Machine-learning estimates, not calculations

With estimated HSE06, we obtain for Al occupying one Hf site adjacent to a single Sr atom replacing Hf in monoclinic HfO2 (remark: shallow levels aren't counted) a ε(-1/-3) above the valence band maximum of 1.98 eV.
Calculations on a single Na interstitial and the Ti-on-Al substitution on neighbouring sites in sapphire (Al2O3) with ML-HSE06 (remark: shallow levels aren't counted) yield a 0/-2 level below the conduction band minimum of 0.25 eV.
With ML-HSE06, we obtain for a single O vacancy and a single Na atom replacing Zr on neighbouring sites in monoclinic ZrO2 (remark: shallow levels aren't counted) a position of the +1/-1 level above the VBM of 1.24 eV.
With ML-predicted HSE06, we obtain for a Ga_Hf substitution next to Se in place of one O atom in HfZrO4 (Pc) (an ordered alloy) (remark: shallow levels aren't counted) a +7/+5 level relative to the VBM of 0.66 eV.
With surrogate HSE06, we obtain for a complex of a single Co atom replacing C and substitutional Ga on the C site at nearest-neighbour separation in 4H-SiC a binding energy associated with Co_C(+1) + Ga_C(+1) → Co_C–Ga_C(+2) of 1.28 eV.
With ML-estimated r2SCAN, we obtain for Ti_int in charge state 0 in ZnO (wurtzite) a rate-limiting migration barrier of 1.11 eV.
With ML-predicted HSE06, we obtain for one Cl atom in an interstitial position next to the Sn-on-Ga substitution in beta-Ga2O3 a fixed-charge binding energy (q = 0) of 0.62 eV.
Calculations on N on the O sublattice adjacent to substitutional Ga on the O site in cubic Y2O3 (Ia-3) with ML-estimated HSE06 yield a binding energy (attraction positive) for Ga_O(-1) + N_O(-1) → Ga_O–N_O(-2) of 0.09 eV.
With estimated HSE06, we obtain for the Al_In-Na_In pair in cubic In2O3 (remark: shallow levels aren't counted) a E(-1/-2) − E_VBM of 1.39 eV.
With ML-predicted HSE06, we obtain for the Ga_O-Ta_Hf pair in HfSiO4 (I41/amd) (remark: shallow levels aren't counted) a -1/-2 transition level relative to the CBM (downward) of 1.83 eV.
With ML-estimated HSE06, we obtain for Te occupying one Se site with Li occupying one Zn site as its nearest neighbour in zinc-blende ZnSe (F-43m) a neutral binding energy of 0.25 eV.
Calculations on one Ag atom in place of a host Si atom directly beside Zn substituting for Si in diamond cubic Si with ML-HSE06 yield an association energy for Ag_Si(0) + Zn_Si(0) → Ag_Si–Zn_Si(0) of 1.8 eV.
Calculations on iron hopping via vacancies in TiO2 (I41/amd) (anatase, on Ti's site, paired with a vacancy of Ti, charge -5) with ML-r2SCAN yield a hopping barrier for long-range diffusion of 1.97 eV.
Calculations on Pd in place of one Ge atom next to an extra, interstitial Li atom in diamond-cubic Ge (Fd-3m) with ML-estimated HSE06 yield an energy lowering upon pairing, Pd_Ge(-2) + Li_i(+1) → Pd_Ge–Li_i(-1) of 0.77 eV.
With ML-HSE06, we obtain for a single Zn atom replacing Si paired with Ag at a site normally held by Si at nearest-neighbour distance in β-Si3N4 (remark: shallow levels aren't counted) a E(-2/-3) − E_VBM of 2.22 eV.